A fitted model's guesses for materials that may not exist (not calculations)

Calculations on Rb2BaTa2O7 (space group I4/mmm) with ML-r2SCAN shifted to the HSE06 gap yield a refractive index at 589 nm (E ⊥ c) of 1.99.
With ML-r2SCAN+U shifted to the HSE06 gap, we obtain for NaSnCrF6 (space group P-31c) a refractive index at 589 nm (E ⊥ c) of 1.67.